| Compound | Symmetry | Theory | Result |
|---|---|---|---|
| film of TiC on c-BN (001) | - | ML-DFT (r2SCAN) | specific interfacial energy 2.51 J/m^2 |
| CuPd5Sc4 | P-1, No. 2 | ML-DFT (r2SCAN) | shear modulus μ 34.1 GPa |